Approximate values from a learned model for known or invented materials

K₃VSeS₃ in R3m | ML-r²SCAN+rVV10 | conduction-band effective mass: 2.9 mₑ
Cu3Au(111) on ThO2(110) (fluorite structure) | ML-r²SCAN+rVV10 (remark: this method failed a lab check) | work of separation W_sep: 0.94 J/m²